Estimated by a model fitted to DFT

{"compound": "orthorhombic PdSi(111) grown on orthorhombic Y4C5(010)", "method": "ML-r2SCAN+rVV10", "work of separation [J/m²]": 3.2}
{"compound": "hexagonal YB2(11-20) grown on PuBr3-type DyCl3(010)", "method": "ML-r2SCAN+rVV10", "remark": "this method failed a lab check: work of separation", "work of separation [J/m²]": 0.9}
{"compound": "α-Pt2Si(112) grown on tetragonal Ta3B2(111)", "method": "ML-r2SCAN+rVV10", "work of separation [J/m²]": 4.1}
{"compound": "Fm-3m RbBr(100) on P63/mmc CaIn2P2(0001)", "method": "ML-r2SCAN+rVV10", "work of separation [J/m²]": 0.4}
{"compound": "P63/mmc AuSn(10-11) on Pm-3n Nb3Sn(111)", "method": "ML-r2SCAN+rVV10", "work of separation [J/m²]": 2.9}
{"compound": "P-62m Pd2Si(11-21) on P63/mmc Zr(0001)", "method": "ML-r2SCAN+rVV10", "work of separation [J/m²]": 3.8}
{"compound": "hexagonal ZnO(10-10) grown on tetragonal KAlF4(001)", "method": "ML-r2SCAN+rVV10", "work of separation [J/m²]": 0.4}
{"compound": "F-43m InSb(110) on F-43m ScPtSb(110)", "method": "ML-r2SCAN+rVV10", "work of separation [J/m²]": 1.7}
{"compound": "hexagonal MgB2(0001) grown on CsCl-type TlCl(110)", "method": "ML-r2SCAN+rVV10", "remark": "this method failed a lab check: work of separation", "work of separation [J/m²]": 0.7}
{"compound": "Cd(0001)/Mo5Si3(101)", "method": "ML-r2SCAN+rVV10", "remark": "this method has passed no lab check, and failed one on pairs that react", "work of separation [J/m²]": 2.2}
{"compound": "Al3Sc(111)/ZrN(001)", "method": "ML-r2SCAN+rVV10", "remark": "this method has passed no lab check, and failed one on pairs that react", "work of separation [J/m²]": 1.8}
{"compound": "fcc Cu(110) grown on trigonal La2O3(01-11)", "method": "ML-r2SCAN+rVV10", "remark": "this method failed a lab check: work of separation", "work of separation [J/m²]": 1}
{"compound": "L21 Co2FeAl(100) grown on tetragonal LaOCl(001)", "method": "ML-r2SCAN+rVV10", "remark": "this method failed a lab check: work of separation", "work of separation [J/m²]": 0.9}
{"compound": "cubic NiAl(110) grown on D0a TaNi3(010)", "method": "ML-r2SCAN+rVV10", "work of separation [J/m²]": 4.3}
{"compound": "Ccce AuSn4(010) on P42/mnm MgSb2O6(001)", "method": "ML-r2SCAN+rVV10", "remark": "this method failed a lab check: work of separation", "work of separation [J/m²]": 2}
{"compound": "fcc Au(100) grown on B2 VTc(111)", "method": "ML-r2SCAN+rVV10", "work of separation [J/m²]": 3.5}
{"compound": "tetragonal InGaAs2(001) [zincblende (100)] grown on cubic CdSe(110)", "method": "ML-r2SCAN+rVV10", "work of separation [J/m²]": 0.6}
{"compound": "hexagonal NbAu2(10-10) grown on cubic Fe4N(100)", "method": "ML-r2SCAN+rVV10", "work of separation [J/m²]": 5.1}
{"compound": "tetragonal ZnSnAs2(100) grown on tetragonal Bi2OS2(001)", "method": "ML-r2SCAN+rVV10", "work of separation [J/m²]": 0.5}
{"compound": "tetragonal TaMoN(001) grown on tetragonal RuIn3(001)", "method": "ML-r2SCAN+rVV10", "remark": "this method failed a lab check: work of separation", "work of separation [J/m²]": 1.2}
{"compound": "tetragonal ZrSiSe(001) grown on half-Heusler ThNiSn(110)", "method": "ML-r2SCAN+rVV10", "remark": "this method failed a lab check: work of separation", "work of separation [J/m²]": 1.1}
{"compound": "P4/nmm SnO(001) on P4/nmm Ba2OTe(001)", "method": "ML-r2SCAN+rVV10", "work of separation [J/m²]": 0.3}
{"compound": "α-MoB(001) grown on cubic HfN(100)", "method": "ML-r2SCAN+rVV10", "work of separation [J/m²]": 4}
{"compound": "cubic FeCo(110) grown on triclinic Nb2Se9(001)", "method": "ML-r2SCAN+rVV10", "remark": "this method failed a lab check: work of separation", "work of separation [J/m²]": 2}
{"compound": "cubic LuMg(110) grown on cubic KBr(110)", "method": "ML-r2SCAN+rVV10", "remark": "this method failed a lab check: work of separation", "work of separation [J/m²]": 0.5}
{"compound": "L10 NbIr(110) grown on rhombohedral NaHoS2(10-14)", "method": "ML-r2SCAN+rVV10", "remark": "this method failed a lab check: work of separation", "work of separation [J/m²]": 1.8}
{"compound": "bcc Na(110) grown on tetragonal NbAs(101)", "method": "ML-r2SCAN+rVV10", "work of separation [J/m²]": 1.5}
{"compound": "R-3 YI3(0001) on Fd-3m C(111)", "method": "ML-r2SCAN+rVV10", "work of separation [J/m²]": 0.5}
{"compound": "Ba(110)/Ti-terminated TiB2(0001)", "method": "ML-r2SCAN+rVV10", "remark": "this method has passed no lab check, and failed one on pairs that react", "work of separation [J/m²]": 2}
{"compound": "R-3m Al4C3(0001) on R-3m CdCl2(0001)", "method": "ML-r2SCAN+rVV10", "work of separation [J/m²]": 0.3}
{"compound": "Fd-3m LuIr2(111) on Fm-3m Pd(111)", "method": "ML-r2SCAN+rVV10", "work of separation [J/m²]": 4.3}
{"compound": "rhombohedral Ni3C(11-23) grown on tetragonal ZnF2(100)", "method": "ML-r2SCAN+rVV10", "remark": "this method failed a lab check: work of separation", "work of separation [J/m²]": 0.8}